Estimated by a model fitted to DFT

{"compound": "Pm-3m TmIn3(100)/I41md NbAs(001)", "method": "ML-r2SCAN+rVV10", "separation work [J/m²]": 3.14}
{"compound": "P6222 NbGe2(10-10)/F-43m BeTe(110)", "method": "ML-r2SCAN+rVV10", "remark": "this method failed a lab check: work of separation", "separation work [J/m²]": 1.18}
{"compound": "P6/mmm VB2(10-12)/P63/mmc Ti(0001)", "method": "ML-r2SCAN+rVV10", "separation work [J/m²]": 5.48}
{"compound": "P63/mmc Ti2InN(0001)/Pnma Pd3B(001)", "method": "ML-r2SCAN+rVV10", "separation work [J/m²]": 4.42}
{"compound": "Pm-3m ScAl3(110)/I-42d AgAlSe2(101)", "method": "ML-r2SCAN+rVV10", "remark": "this method failed a lab check: work of separation", "separation work [J/m²]": 1.65}
{"compound": "F-43m InP(100)/F-43m TiNiSn(100)", "method": "ML-r2SCAN+rVV10", "separation work [J/m²]": 3.01}
{"compound": "P213 CoSi(110)/P21/m HfSe3(001)", "method": "ML-r2SCAN+rVV10", "remark": "this method failed a lab check: work of separation", "separation work [J/m²]": 0.72}
{"compound": "Pm-3n V3Si(100) on Fm-3m Rh(111)", "method": "ML-r2SCAN+rVV10", "separation work [J/m²]": 5.65}
{"compound": "Cmcm Pd3Te2(010)/Pnma LaCrO3(110)", "method": "ML-r2SCAN+rVV10", "remark": "this method failed a lab check: work of separation", "separation work [J/m²]": 0.89}
{"compound": "Sn(100) on MgGa2O4(001) (spinel structure)", "method": "ML-r2SCAN+rVV10", "remark": "this method failed a lab check: a work of adhesion's change between two substrates", "ideal work of separation (W_sep) [J/m²]": 0.44}
{"compound": "Fm-3m Pt(110) on P213 FeSi(110)", "method": "ML-r2SCAN+rVV10", "remark": "this method failed a lab check: work of separation", "separation work [J/m²]": 4.43}
{"compound": "Zn(0001) on SrMoO3(110) (cubic perovskite structure)", "method": "ML-r2SCAN+rVV10", "remark": "this method has passed no lab check, and failed one on pairs that react", "ideal work of separation (W_sep) [J/m²]": 0.87}
{"compound": "P63/mmc Ti(10-11)/Pm-3m ScAl3(110)", "method": "ML-r2SCAN+rVV10", "separation work [J/m²]": 3.65}
{"compound": "R-3m KSmS2(10-14) on I4/mmm Ba2ZnN2(001)", "method": "ML-r2SCAN+rVV10", "separation work [J/m²]": 0.97}
{"compound": "P-31m Ta2N(10-10) on P-3m1 SrMg2Bi2(0001)", "method": "ML-r2SCAN+rVV10", "remark": "this method failed a lab check: work of separation", "separation work [J/m²]": 1.95}
{"compound": "P-3m1 SrMg2Sb2(0001)/R-3m RbSmS2(0001)", "method": "ML-r2SCAN+rVV10", "separation work [J/m²]": 0.21}
{"compound": "P4/mmm NbIr(110) on P63/mmc La(0001)", "method": "ML-r2SCAN+rVV10", "separation work [J/m²]": 3.13}
{"compound": "Fd-3m YPt2(111)/R-3c Ni3C(10-14)", "method": "ML-r2SCAN+rVV10", "separation work [J/m²]": 3.81}
{"compound": "I-42d AgGaTe2(101)/C2/m CuNbO3(110)", "method": "ML-r2SCAN+rVV10", "separation work [J/m²]": 0.5}
{"compound": "P63/mcm Zr5Al3C(0001) on P6/mmm YSi2(11-20)", "method": "ML-r2SCAN+rVV10", "separation work [J/m²]": 3.05}
{"compound": "P-3m1 TiTe2(0001)/Fm-3m MgSe(100)", "method": "ML-r2SCAN+rVV10", "remark": "this method failed a lab check: work of separation", "separation work [J/m²]": 0.27}
{"compound": "Pm-3m LaCd(100)/I4/mcm Cr5B3(101)", "method": "ML-r2SCAN+rVV10", "separation work [J/m²]": 3.42}
{"compound": "Al3Sc(111)/Y2Si2O7(110) interface", "method": "ML-r2SCAN+rVV10", "remark": "this method failed a lab check: a work of adhesion's change between two substrates", "ideal work of separation (W_sep) [J/m²]": 1.12}
{"compound": "Fddd TiSi2(111)/P-6m2 WC(10-10)", "method": "ML-r2SCAN+rVV10", "separation work [J/m²]": 2.91}